Machine-learning estimates, not calculations

formula & theory & remark & ideal work of separation [J m-2] \\
\hline
cubic TaIr$_{3}$(100)/tetragonal VNi$_{3}$(001) junction & ML-r2SCAN+rVV10 & - & 5.8 \\
Pnma PdSi(101) on Pnma PtSi(011) & ML-r2SCAN+rVV10 & - & 2.17 \\
Pnnm OsAs2(010) on R-3m B6As(01-12) & ML-r2SCAN+rVV10 & - & 3.8 \\
monoclinic As$_{2}$Te$_{3}$(100)/tetragonal AgAlS$_{2}$(110) junction & ML-r2SCAN+rVV10 & - & 0.41 \\
orthorhombic Rb$_{2}$P$_{3}$(111)/cubic MgO(100) junction & ML-r2SCAN+rVV10 & - & 0.38 \\
Li(110) on W2C(101) (ζ-Fe2N structure) & ML-r2SCAN+rVV10 & this method has passed no lab check, and failed one on pairs that react & 2.58 \\
monoclinic Nb$_{2}$Se(100)/rhombohedral YOF(0001) junction & ML-r2SCAN+rVV10 & this method failed a lab check: work of separation & 0.53 \\
cubic SrTl(110)/cubic TiN(100) junction & ML-r2SCAN+rVV10 & - & 1.1 \\